Estimates from a network trained on simulations (not first-principles results)

Tm6TiTl4ReO16 (P-1) was studied in ML-DFT (r2SCAN), where its valence-band hole effective mass equals 8 mₑ.

a largely disordered Y₃Mo/a-HfO₂ gate stack was studied in ML-DFT (r2SCAN) (remark: a learned potential made the glass; this method failed a lab check), where its Φ_m,eff equals 3.3 eV.

two-layer Nb₃SBr₇ was studied in ML-r2SCAN+rVV10 (remark: this method failed a lab check), where its work of separation equals 0.25 J/m2.

amorphous magnesium titanium lanthanum oxide (Ti/(Mg+Ti+La) = 0.38, La/(Mg+Ti+La) = 0.06) was studied in ML-r2SCAN+rVV10 (remark: a learned potential made the glass), where its elastic modulus (E) equals 120 GPa.